Calculated results with some random noise added

Calculations on the N_S-V_S pair in charge state -1 in MoS2 in P63/mmc (bulk 2H, unpaired electrons: 2) with approximate r2SCAN yield a migration energy (within the (0 0 1) plane) of 2.53 eV.